Estimates for ideal, clean interfaces

WC(10-11) on a BaPdS2(110) substrate was studied in ML-estimated r2SCAN+rVV10 (remark: this method failed a lab check: work of separation), where its work of separation per unit area equals 1.98 J m⁻².
Ta2Ni(101) on an Ir(100) substrate was studied in ML-estimated r2SCAN+rVV10, where its work of separation per unit area equals 6.25 J m⁻².
Co2Si(100) on a Pd(100) substrate was studied in ML-estimated r2SCAN+rVV10, where its work of separation per unit area equals 4.27 J m⁻².
Within ML-estimated r2SCAN+rVV10, Nb3Te4(10-10) on a HfO2(010) [Pbca] substrate (remark: this method failed a lab check: work of separation) is found to have a work of separation per unit area of 1.28 J m⁻².
La2O2Se(0001) on a Sr4P2O(001) substrate was studied in ML-estimated r2SCAN+rVV10, where its work of separation per unit area equals 0.73 J m⁻².
ScSi(111) on a SrMg2Sb2(0001) substrate was studied in ML-estimated r2SCAN+rVV10 (remark: this method failed a lab check: work of separation), where its work of separation per unit area equals 1.08 J m⁻².
Within ML-estimated r2SCAN+rVV10, a Mg(0001)/berlinite-structured AlPO4(10−12) stack (remark: this method failed a lab check: a work of adhesion's change between two substrates) is found to have an interface separation energy of 0.69 J m⁻².
Po(100) on a BaMg2Sb2(10-11) substrate was studied in ML-estimated r2SCAN+rVV10 (remark: this method failed a lab check: work of separation), where its work of separation per unit area equals 0.58 J m⁻².